{"formula": "yttrium iridium boride (YIrB3)", "sg": "Cmcm, orthorhombic", "case": "(021) slab", "xc": "ML-BEEF-vdW, on RPBE's structures", "BEEF-vdW oxygen adsorption energy E_ads [eV]": -1.81}
{"formula": "La2O2S(0001) [P-3m1] on Ge(111) [Fd-3m], fit 2", "xc": "ML-r2SCAN+rVV10 with HSE06 band edges", "ΔE_v (film relative to the substrate) [eV]": -2.61}